Estimated by a model fitted to DFT

TiIr3(100) on top of LuMg(110) was studied in ML-predicted r²SCAN+rVV10, where its work per unit area to separate the interface into two free surfaces equals 4.75 J/m².
Within ML-predicted r²SCAN+rVV10, BaO2(001) on top of ZnGa2S4(100) is found to have a work per unit area to separate the interface into two free surfaces of 0.31 J/m².
ScRh3(110) on top of Sr3V2O8(01-12) was studied in ML-predicted r²SCAN+rVV10 (remark: this method failed a lab check: work of separation), where its work per unit area to separate the interface into two free surfaces equals 1.54 J/m².
Within ML-predicted r²SCAN+rVV10, LiCl(100) on top of CaHI(001) is found to have a work per unit area to separate the interface into two free surfaces of 0.19 J/m².
Nb3Te4(10-10) on top of Ta6S(100) was studied in ML-predicted r²SCAN+rVV10, where its work per unit area to separate the interface into two free surfaces equals 1.91 J/m².
Fm-3m CaF2(111) on I4/mmm K2MgH4(001) was studied in ML-predicted r²SCAN+rVV10, where its work per unit area to separate the interface into two free surfaces equals 0.25 J/m².
Within ML-predicted r²SCAN+rVV10, LuNbO4(010) on top of Cs2PtC2(11-20) is found to have a work per unit area to separate the interface into two free surfaces of 0.72 J/m².
Pnma Ca2Ge(011) on Fd-3m Gd2Sn2O7(110) was studied in ML-predicted r²SCAN+rVV10, where its work per unit area to separate the interface into two free surfaces equals 1.54 J/m².
Within ML-predicted r²SCAN+rVV10, SnO2(110) on top of MgCN2(01-12) is found to have a work per unit area to separate the interface into two free surfaces of 0.67 J/m².
Within ML-predicted r²SCAN+rVV10, Cd(0001) on Si2N2O(010) (sinoite structure) (remark: this method failed its lab check) is found to have a reversible work per unit area to separate the interface into two free surfaces of 0.94 J/m².
Sm(0001) on top of HfMo2(100) was studied in ML-predicted r²SCAN+rVV10, where its work per unit area to separate the interface into two free surfaces equals 3.49 J/m².
Within ML-predicted r²SCAN+rVV10, fcc Co(111) on top of Fe3O4(100) is found to have a work per unit area to separate the interface into two free surfaces of 2.66 J/m².